These calculated values have been blurred a little, so none is exact.

Going by approximate r²SCAN, the E(solute at interface) − E(solute in bulk GaN) for the In0.25Ga0.75N/GaN(0001) heterojunction with an interfacial Cl interstitial (2.85×10¹⁴ atoms/cm²) should be -1.23 eV.
Modelling Ga on Hf's site next to Sc on Hf's site in HfZrO4 (Pc, an ordered alloy) with approximate r²SCAN, one finds that the metastable charge-state transition level (2-/3-) referenced to the VBM is about 4.4 eV.
The metastable charge-state transition level (3-/4-) under the CBM that approximate HSE assigns to a pair made of C at the Al position and Zn at the Al position in corundum (Al2O3) (remark: C_Al–Zn_Al(-3) has rearranged away from the named sites; the host may rearrange around C_Al–Zn_Al(-3)) is about 2.05 eV.
Evaluating the association energy (neutral pair from neutral constituents, energy cost of separating the pair) for a pair made of Be at the Ga position and Te at the Sb position in Ga1 Sb1 with approximate HSE gives 0.88 eV.
With approximate r²SCAN+rVV10 with HSE06 band edges, the CBO (Ag3PSe4 relative to InSe) for Pmn21 Ag3PSe4(010)/P-6m2 InSe(0001) is 0.37 eV.
Applied to manganese substituted for aluminum or gallium at the interface between AlN and the GaN(0001) substrate (2.85×10¹⁴ atoms/cm²) (remark: a nearly equal site gives another shift), approximate r²SCAN gives the E(solute at interface) − E(solute in bulk GaN) as -0.02 eV.
Within approximate HSE, the association energy (neutral pair from neutral constituents, energy cost of separating the pair) for a pair made of As at the N position and a N self-interstitial in Ga1 N1 comes to -0.28 eV.
The migration barrier in all three dimensions for Sb interstitial migration in fluorite-type CaF2 (charge state +3) (remark: 4 of the search's elastic bands or relaxations gave no result, which could hide a lower path; r2SCAN's barrier changed by -0.60 eV from the smaller supercell to the larger, so it may not be converged in the cell's size), according to approximate r²SCAN, is about 2.12 eV.
Result for the Zr(10-10)/1L-WSi2N4 contact (remark: the sheet didn't stay whole), approximate r²SCAN+rVV10 level, work per unit area to rigidly separate the interface: about 0.77 J/m^2.
If approximate r²SCAN is used for a pair made of Cl at the O position and N at the O position in O1 Zn1, the resulting charge-state transition level (+/0) referenced to the VBM is 0.31 eV.
The entry for Ti migration by the vacancy mechanism in ZnSe (F-43m, zinc-blende, on Zn's site, paired with a vacancy of Zn, charge 0) records the approximate r²SCAN highest transition state energy for dopant hopping as about 1.2 eV.
Evaluating the association energy (Al_Si^{-} + C_O^{2+} ⇌ (Al_Si-C_O)^{+}, energy cost of separating the pair) for a pair made of Al at the Si position and C at the O position in alpha-quartz SiO2 (P3221) with approximate PBE0 gives 3.05 eV.
System: Mg migration by the interstitial mechanism in YF3 (Pnma, orthorhombic, charge +2); functional: approximate HSE; migration barrier E_m in the [0 1 0] direction: 1.6 eV.
Evaluating the solute–vacancy pair binding energy (negative = repulsive) for vacancy-mediated In diffusion on the Ta sublattice in bcc Ta with approximate r²SCAN gives 0.26 eV.
